# A fitted model's guesses for possibly hypothetical materials (not first-principles results)

formula & space group & functional & bulk modulus [GPa] \\
\hline
C$_4$HfNb$_3$ & C2/m & ML-DFT-r2SCAN & 297 \\
As$_3$AuNb$_3$Ni$_2$ & Im-3m & ML-DFT-r2SCAN & 179 \\
Al$_5$HfMn & P4/mmm & ML-DFT-r2SCAN & 101 \\
Rb$_{2}$LiTe$_{2}$ (rubidium lithium telluride) & P$\bar{3}$m1 & ML-DFT-r2SCAN & 14 \\
InNb3O9 & C2/c & ML-DFT-r2SCAN & 23 \\
C7H10OS4Si & P-1 & ML-r2SCAN+rVV10 & 11 \\
Pd2Cu5 & C2/c & ML-r2SCAN+rVV10 & 177 \\
Ba$_5$Mg$_4$RhZn$_{12}$ & P6/mmm & ML-DFT-r2SCAN & 39 \\